| Compound | Theory | Estimated second layer's gap [eV] |
|---|---|---|
| AlP0.5625As0.4375/Sn0.125Ge0.875 heterojunction, strained to GaAs0.125P0.875 (001) | ML-HSE06+SOC | 0.243 |
| Ga0.875Al0.125Sb/Ga0.75In0.25Sb heterojunction, strained to InP (001) | ML-HSE06+SOC | 0.418 |
| Al0.3125Ga0.6875As0.5625P0.4375/GaAs heterojunction, strained to GaAs (001) | ML-HSE06+SOC | 1.30 |
| Ga0.1875In0.8125As/GaAs heterojunction, strained to GaAs (001) | ML-HSE06+SOC | 1.29 |
| In0.75Al0.125Ga0.125P/Al0.6875In0.3125P heterojunction, strained to GaAs (110) | ML-HSE06+SOC | 2.19 |
| GaP0.3125As0.6875/InP heterojunction, strained to GaAs (110) | ML-HSE06+SOC | 1.41 |
| In0.5Al0.5As/In0.5Al0.375Ga0.125As on GaAs(001) | ML-HSE06+SOC | 1.30 |
| GaSb0.9375As0.0625/AlSb heterojunction, strained to GaAs (001) | ML-HSE06+SOC | 0.71 |
| Ge/Si0.9375Ge0.0625 on Ge(110) | ML-HSE06+SOC | 0.81 |
| AlSb0.1875P0.8125/AlP heterojunction, strained to InP (001) | ML-HSE06+SOC | 1.42 |
| Hg0.125Zn0.375Mg0.5S0.4375Se0.5625/In0.4375Al0.5625As0.1875P0.8125 heterojunction, strained to Ge (110) | ML-HSE06+SOC | 2.01 |
| In0.75Ga0.25As0.875P0.125/Al0.4375In0.5625As heterojunction, strained to InP (001) | ML-HSE06+SOC | 1.29 |
| AlAs0.25Sb0.75/AlAs0.3125Sb0.6875 on AlAs0.25Sb0.75(110) | ML-HSE06+SOC | 1.50 |
| ZnSe0.4375Te0.5625/Hg0.5625Cd0.4375S on InP(001) | ML-HSE06+SOC | 1.04 |
| In0.6875Al0.3125As/Al0.5Ga0.5As on InP(001) | ML-HSE06+SOC | 1.41 |
| CdS0.75Te0.25/In0.5625Ga0.4375As0.125Sb0.875 on InAs(001) | ML-HSE06+SOC | 0.226 |
| Al0.0625Ga0.9375As/InP on GaP(001) | ML-HSE06+SOC | 1.22 |
| Ge0.28125Si0.71875/Ge0.0625Si0.9375 heterojunction, strained to Ge (001) | ML-HSE06+SOC | 0.469 |
| In0.125Ga0.875As0.625Sb0.375/In0.4375Al0.0625Ga0.5P heterojunction, strained to InP (001) | ML-HSE06+SOC | 1.44 |
| Ga0.4375Al0.5625Sb/InP0.1875As0.8125 heterojunction, strained to CdS0.125Se0.875 (001) | ML-HSE06+SOC | 0.472 |
| Al0.5625Ga0.4375As0.9375P0.0625/In0.5Ga0.5As0.5625P0.4375 on Al0.1875Ga0.8125As(110) | ML-HSE06+SOC | 1.25 |
| In0.25Al0.75As0.875Sb0.125/MgTe0.125Se0.875 heterojunction, strained to InAs (001) | ML-HSE06+SOC | 2.94 |
| In0.125Al0.375Ga0.5P/GaP0.1875As0.8125 heterojunction, strained to GaAs (001) | ML-HSE06+SOC | 1.46 |
| GaAs0.4375P0.5625/In0.0625Al0.875Ga0.0625P on GaAs(001) | ML-HSE06+SOC | 1.91 |
| In0.1875Al0.8125Sb/In0.6875Ga0.3125As0.875Sb0.125 on In0.25Ga0.75As(001) | ML-HSE06+SOC | 0.300 |
| Cd0.4375Hg0.5625S/MgSe0.75S0.25 heterojunction, strained to InAs (110) | ML-HSE06+SOC | 3.06 |
| In0.3125Al0.6875As0.6875Sb0.3125/Al0.625Ga0.375As0.625Sb0.375 heterojunction, strained to GaSb (110) | ML-HSE06+SOC | 0.83 |
| Ga0.5In0.5As/Al0.625In0.375As heterojunction, strained to Ge (001) | ML-HSE06+SOC | 1.73 |
| In0.25Al0.625Ga0.125As0.0625Sb0.9375/Al0.375Ga0.625As0.5625Sb0.4375 on GaSb(001) | ML-HSE06+SOC | 0.68 |
| Ga0.625Al0.375N/ZnO heterojunction, strained to Cd0.125Zn0.875O (0001) | ML-HSE06+SOC | 2.53 |
| Al0.125In0.875As/In0.5Al0.5As0.5Sb0.5 heterojunction, strained to In0.875Al0.125P (001) | ML-HSE06+SOC | 1.03 |
| Ga0.125In0.875As/Al0.0625In0.9375P heterojunction, strained to InP (001) | ML-HSE06+SOC | 1.48 |